Properties predicted by machine learning for known or invented materials (not first-principles results)

ML-r²SCAN with HSE06 band edges gives La on Cu's site in Cu2In2SeS3 (C2) (remark: further charges may be stable) a (+1/0) charge transition level above the VBM of 1.06 eV.
ML-r²SCAN with HSE06 band edges predicts that a B interstitial (B$_{\mathrm{i}}$) in BeGeB$_{2}$N$_{4}$ (C2/m) (remark: further charges may be stable) has a (+1/0) charge transition level above the VBM of 3.01 eV.
ML-DFT-HSE06 gives Sb-site W (WSb) in InSb (F-43m) (remark: further charges may be stable) a (+1/0) charge transition level above the VBM of 0.08 eV.
ML-DD-RSH-CAM gives Pb-site Sb (SbPb) in PbZn$_{11}$S$_{12}$ (C2) (remark: further charges may be stable) a (+1/0) charge transition level above the VBM of 1.96 eV.
ML-r²SCAN with HSE06 band edges predicts that P-site S (SP) in CdP$_{2}$ (P4$_{3}$2$_{1}$2) (remark: further charges may be stable) has a (+1/0) charge transition level above the VBM of 1.52 eV.
ML-DD-RSH-CAM predicts that Cd-site Co (CoCd) in Na$_{14}$Cd$_{2}$O$_{9}$ (P-3) (remark: further charges may be stable) has a (+1/0) charge transition level above the VBM of 3.08 eV.
ML-r²SCAN with HSE06 band edges gives an O interstitial (O$_{\mathrm{i}}$) in BaGeO(TeO$_{3}$)$_{2}$ (Ama2) (remark: further charges may be stable) a (+1/0) charge transition level above the VBM of 1.04 eV.
ML-DFT-HSE06 predicts that Se-site H (HSe) in AgMg$_{2}$GaSe$_{4}$ (I-42m) (remark: further charges may be stable) has a (+1/0) charge transition level above the VBM of 1.54 eV.
ML-DFT-HSE06 predicts that Mg-site Al (AlMg) in MgSiO$_{3}$ (C2/c) (remark: further charges may be stable) has a (+1/0) charge transition level above the VBM of 6.22 eV.
ML-r²SCAN with HSE06 band edges gives Cu-site In (InCu) in SrCuAs (P6$_{3}$/mmc) (remark: further charges may be stable) a (+1/0) charge transition level above the VBM of 0.34 eV.
ML-DFT-HSE06 gives Se-site F (FSe) in W$_{2}$MoSe$_{6}$ (P-6m2) (remark: further charges may be stable) a (+1/0) charge transition level above the VBM of 0.63 eV.
ML-DFT-HSE06 predicts that Ni on Co's site in Dy3CoGaS7 (P63) (remark: further charges may be stable; 4f levels left out) has a (+1/0) charge transition level above the VBM of 0.24 eV.
ML-DFT-HSE06 gives Mg-site Al (AlMg) in BaMgBiF (P4/nmm) (remark: further charges may be stable) a (+1/0) charge transition level above the VBM of 1.46 eV.
ML-DD-RSH-CAM predicts that I on Se's site in Sn3GeSe4 (Pm) (remark: further charges may be stable) has a (+1/0) charge transition level above the VBM of 0.97 eV.
ML-DD-RSH-CAM predicts that S-site F (FS) in zinc blende MgS (remark: further charges may be stable) has a (+1/0) charge transition level above the VBM of 4.37 eV.
ML-r²SCAN+rVV10 with HSE06 band edges gives S-site P (PS) in Na$_{2}$B$_{2}$S$_{5}$ (Pnma) (remark: further charges may be stable) a (+1/0) charge transition level above the VBM of 0.93 eV.